# ML estimates for known or invented materials (not simulated directly)

Ba3Pd2Zn2Si4 [Immm] by ML-r2SCAN meta-GGA => plasma frequency 3.3 eV
I-42d CuGaS2(110) on P43212 Y2Ge2O7(001) by ML-r2SCAN+rVV10 (remark: this method failed a lab check) => separation work 0.8 J/m^2
Ca3Na4I10(0 0 1) [P-1] by ML-r2SCAN meta-GGA => ionization energy 6.9 eV
Ca4Zr2GeO10 [P2_1/m] by ML-r2SCAN meta-GGA (remark: without LO-TO splitting) => highest Γ-point phonon frequency 823 cm-1
HgCN2 [R-3m], Li on Hg's site by ML-r2SCAN with HSE06 band edges (remark: further charges may be stable) => (0/−) charge transition level above the VBM 0.5 eV
InGaAs2 [P-4m2], Al on Ga's site, in the growth that favours it most by ML-r2SCAN+rVV10 with HSE06 band edges (remark: further charges may be stable) => defect formation energy with EF halfway between the VBM and CBM 0.0 eV
La7Mg2AlTe6S8 [Fd-3m], at 300 K by ML-r2SCAN+rVV10 => lattice thermal conductivity without isotope scattering 1.7 W/mK
Ru alloyed with Pd (T = 400 K) by ML-r2SCAN meta-GGA => free energy of grain boundary segregation -0.4 eV